Estimates, from a fitted model

Table. ML-estimated dielectric constant.
Dy8Tm2Fe2Se12O5, 17.1
Al0.46Sc0.54N, 22.8
ZnGe2O5, 10.0
Na4HfO4, 8.6
BaNd2NiSe5 (Immm), 20.7
PbZr0.64Sn0.36O3, 181
Ba2ZnGe2S7, 8.8
MgTiNb2O8 (P2/c), 25.1